Approximate values from a learned model for materials that may not exist (not first-principles results)

Q: What does ML-r2SCAN+rVV10 give for a rhombohedral CaMgC2O6(10-14)/rhombohedral AlF3(01-12) stack (remark: this method failed a lab check)?
A: The work of separation is 1.06 J/m².

Q: What does ML-r2SCAN+rVV10 give for a cubic YZn(100)/rhombohedral Bi2Te3(0001) stack (remark: this method failed a lab check)?
A: The work of separation is 2.26 J/m².

Q: What does ML-r2SCAN+rVV10 give for a cubic Nb3Te(111)/tetragonal Ba4As2O(001) stack (remark: this method failed a lab check)?
A: The work of separation is 1.46 J/m².

Q: What does ML-r2SCAN+rVV10 give for a hexagonal Mg(10-10)/orthorhombic CdP2(010) stack (remark: this method failed a lab check)?
A: The work of separation is 1.06 J/m².

Q: What does ML-r2SCAN+rVV10 give for a tetragonal MgF2(100)/orthorhombic BaTiO3(010) stack (remark: this method failed a lab check)?
A: The work of separation is 1.38 J/m².

Q: What does ML-r2SCAN+rVV10 give for a rhombohedral Bi(01-12)/orthorhombic BaPdS2(110) stack (remark: this method failed a lab check)?
A: The work of separation is 0.38 J/m².

Task: estimate the ML-r2SCAN+rVV10 result for Fm-3m SrO(100) on I4/mmm Th2N2Te(103) (remark: this method failed a lab check).
Answer: work of separation 0.88 J/m²

Task: estimate the ML-r2SCAN+rVV10 result for a hexagonal Cr2AlC(0001)/trigonal BaMg2P2(10-11) stack (remark: this method failed a lab check).
Answer: work of separation 1.82 J/m²

Q: What does ML-r2SCAN+rVV10 give for Ia-3 In2O3(110) on Pnma GdAlO3(100) (remark: this method failed a lab check)?
A: The work of separation is 1.98 J/m².

Q: What does ML-r2SCAN+rVV10 give for a cubic SiGe(110)/rhombohedral KErS2(10-14) stack (remark: this method failed a lab check)?
A: The work of separation is 0.63 J/m².

Task: estimate the ML-r2SCAN+rVV10 result for a hexagonal Ti5Si3(0001)/cubic CaF2(111) stack, fit 2 (remark: this method failed a lab check).
Answer: work of separation 0.87 J/m²

Task: estimate the ML-r2SCAN+rVV10 result for a rhombohedral CdCN2(01-12)/tetragonal AgInS2(110) stack (remark: this method failed a lab check).
Answer: work of separation 0.64 J/m²

Task: estimate the ML-r2SCAN+rVV10 result for a trigonal HfS2(0001)/tetragonal HfO2(001) stack, fit 3 (remark: this method failed a lab check).
Answer: work of separation 0.34 J/m²

Q: What does ML-r2SCAN+rVV10 give for R-3m Ba2NF(10-14) on P63/mmc MoS2(0001), fit 2 (remark: this method failed a lab check)?
A: The work of separation is 0.63 J/m².

Task: estimate the ML-r2SCAN+rVV10 result for a tetragonal In(101)/rhombohedral Ti8C5(0001) stack (remark: this method failed a lab check).
Answer: work of separation 3.09 J/m²

Task: estimate the ML-r2SCAN+rVV10 result for a cubic Rb2Te(111)/trigonal AgScSe2(0001) stack (remark: this method failed a lab check).
Answer: work of separation 0.89 J/m²

Q: What does ML-r2SCAN+rVV10 give for a cubic Pt(111)/tetragonal AlInAs2(001) [zincblende (100)] stack (remark: this method failed a lab check)?
A: The work of separation is 2.25 J/m².

Task: estimate the ML-r2SCAN+rVV10 result for Pnma Mg2SiO4(100) on Pm-3m Ni3Si(111), fit 2 (remark: this method failed a lab check).
Answer: work of separation 1.29 J/m²

Task: estimate the ML-r2SCAN+rVV10 result for a cubic CsCl(110)/hexagonal WS2(0001) stack (remark: this method failed a lab check).
Answer: work of separation 0.25 J/m²

Task: estimate the ML-r2SCAN+rVV10 result for Fm-3m ZrO2(111) on I-42d CuGaS2(101) (remark: this method failed a lab check).
Answer: work of separation 0.72 J/m²

Q: What does ML-r2SCAN+rVV10 give for a rhombohedral CaCN2(11-20)/cubic Fe3Si(110) stack (remark: this method failed a lab check)?
A: The work of separation is 1.20 J/m².

Q: What does ML-r2SCAN+rVV10 give for I4/mcm W2B(211) on P42/mnm SnO2(110) (remark: this method failed a lab check)?
A: The work of separation is 2.29 J/m².

Task: estimate the ML-r2SCAN+rVV10 result for F-43m ZnS(110) on I4/mmm ZrH2(112) (remark: this method failed a lab check).
Answer: work of separation 1.30 J/m²

Task: estimate the ML-r2SCAN+rVV10 result for a hexagonal C(0001)/hexagonal Os(0001) stack (remark: this method failed a lab check).
Answer: work of separation 0.69 J/m²